Surrogate-model predictions for materials that may not exist (not calculations).

We ran ML-DD-RSH-CAM on Ta_Mo in Mo2O4(P2O7) (space group No. 62) (remark: further charges may be stable) and found that its transition level above valence band (0/-1) is 3.51 eV.
We ran ML-r²SCAN0 on Sr5(PO4)3F (space group P63/m) (remark: without LO-TO splitting) and found that its top optical phonon is 1136 cm-1.
We ran ML-r2SCAN on CuAl2 on AlN(000-1) and found that its interface energy is 1.53 J/m².
We ran ML-HSE06 on Zn2SnSeSCl4 (space group Pcca) and found that its predicted band gap is 2.42 eV.
We ran ML-r2SCAN on the (011) facet of CsSbTeS6 (space group No. 74) and found that its ionization energy is 4.80 eV.
When the (010) facet of Ga2SiN3 (space group No. 58) is calculated with ML-r2SCAN, the ionization energy is 5.58 eV.
We ran ML-r2SCAN on CaZnSnF6 (space group P4/n) and found that its electronic permittivity is 2.83.
We ran ML-r²SCAN+rVV10 with HSE06 band edges on a film of rock-salt KF(100) on monoclinic ScAl3N4(010) [wurtzite (11-20)] and found that its valence offset (film less substrate) is -4.52 eV.